Estimated by a model fitted to DFT

samarium(0001) grown on potassium(111) / estimated r2SCAN+rVV10 / interface separation energy: 0.6 J m-2
ditungsten carbide (010) grown on dimolybdenum carbide (010) / estimated r2SCAN+rVV10 / interface separation energy: 7.56 J m-2
P63/mcm Nb5N6(10-12) on Pnma Cr3C(010) / estimated r2SCAN+rVV10 / interface separation energy: 4.28 J m-2
P63/mmc Pt2Si3(0001) on P-31m CaSb2O6(10-11) / estimated r2SCAN+rVV10 (remark: this method failed a lab check: work of separation) / interface separation energy: 2.25 J m-2
trinickel boride (010) grown on bismuth(0001) / estimated r2SCAN+rVV10 / interface separation energy: 2.15 J m-2
tantalum(111) grown on ScNi$_2$(111) / estimated r2SCAN+rVV10 / interface separation energy: 5.53 J m-2
HfSiS(001) grown on Cu$_6$Sn$_5$(001) / estimated r2SCAN+rVV10 / interface separation energy: 0.81 J m-2
magnesium heptaboride (011) grown on CuRhO$_2$(10-14) / estimated r2SCAN+rVV10 / interface separation energy: 3.6 J m-2
PdCoO$_2$(01−12) with an indium(101) overlayer / estimated r2SCAN+rVV10 (remark: this method has passed no lab check, and failed one on pairs that react) / work of interfacial separation per unit area: 1.53 J m-2
Fm-3m NbN(100) on P-3m1 Sc2C(0001) / estimated r2SCAN+rVV10 / interface separation energy: 2.53 J m-2
titanium aluminum carbide 312 (0001) grown on cadmium diarsenide (100) / estimated r2SCAN+rVV10 (remark: this method failed a lab check: work of separation) / interface separation energy: 3.34 J m-2
body-centered cubic tungsten(110) grown on ThIr$_5$(10-10) / estimated r2SCAN+rVV10 / interface separation energy: 5.2 J m-2
Pnma Ru4Si3(001) on P4/nmm CaHCl(001) / estimated r2SCAN+rVV10 (remark: this method failed a lab check: work of separation) / interface separation energy: 0.37 J m-2
titanium diboride (10-11) grown on cubic cadmium sulfide (110) / estimated r2SCAN+rVV10 (remark: this method failed a lab check: work of separation) / interface separation energy: 1.56 J m-2
YPt$_3$(110) grown on lead iodide (0001) [4H polytype] / estimated r2SCAN+rVV10 (remark: this method failed a lab check: work of separation) / interface separation energy: 1.11 J m-2
tetragonal molybdenum dioxide (100) grown on tetrapalladium sulfide (100) / estimated r2SCAN+rVV10 / interface separation energy: 1.46 J m-2